# Estimates from a network trained on simulations (not first-principles results)

We ran ML-RPBE on the (201) surface of Ag8Ga2P (C2/m) and found that its adsorption energy of OH by RPBE is 0.18 eV.